ML estimates for known or invented materials (not first-principles results):

NiRuCu2ZnAl3 (P3m1) | ML-HSEsol | heat of formation -0.45 eV atom⁻¹
LaY2Zn2Ir4Ru3Pt3 (I-4m2) | ML-r2SCAN | heat of formation -0.56 eV atom⁻¹
RuNb5Si2 (P-4m2) | ML-r2SCAN | heat of formation -0.52 eV atom⁻¹
SrAlCr2O8 (Cm) | ML-r2SCAN+U | heat of formation -2.38 eV atom⁻¹